Surrogate-model predictions

estimated r2SCAN+rVV10 run on Pm-3m ZrRh3(110) on R-3m Bi(01-12) finished: ideal work of separation (W_sep) = 2.96 J/m²
estimated r2SCAN+rVV10 run on NaBr(110)/BaSnF6(11-20) finished: ideal work of separation (W_sep) = 0.31 J/m²
estimated r2SCAN+rVV10 run on P4/mcc NbTe4(111) on C2/m Nb2Se(100) finished: ideal work of separation (W_sep) = 1.25 J/m²
estimated r2SCAN+rVV10 run on Ibam Ba2ZnAs2(010) on I41/amd TbVO4(100) finished: ideal work of separation (W_sep) = 0.97 J/m²
estimated r2SCAN+rVV10 run on Pt(100)/HgCdTe2(001) [zincblende (100)] (remark: this method failed a lab check: work of separation) finished: ideal work of separation (W_sep) = 2.1 J/m²
estimated r2SCAN+rVV10 run on Cu(001) on KBr(001) (rock salt structure) (remark: this method failed a lab check: a work of adhesion's change between two substrates) finished: separation work = 0.44 J/m²
estimated r2SCAN+rVV10 run on Ir(001) on NiGe(011) (MnP structure) (remark: this method has passed no lab check, and failed one on pairs that react) finished: separation work = 3.81 J/m²
estimated r2SCAN+rVV10 run on NaCl(110)/CuAlSe2(110) finished: ideal work of separation (W_sep) = 0.69 J/m²
estimated r2SCAN+rVV10 run on K2PdCl6(110)/Sr3SiO(001) finished: ideal work of separation (W_sep) = 2.01 J/m²
estimated r2SCAN+rVV10 run on Ti2AlC(0001)/PtSn2(110) finished: ideal work of separation (W_sep) = 3.47 J/m²
estimated r2SCAN+rVV10 run on CrB4(001)/ZnF2(101) (remark: this method failed a lab check: work of separation) finished: ideal work of separation (W_sep) = 1.58 J/m²
estimated r2SCAN+rVV10 run on CuInSe2(101)/AgBr(111) finished: ideal work of separation (W_sep) = 0.57 J/m²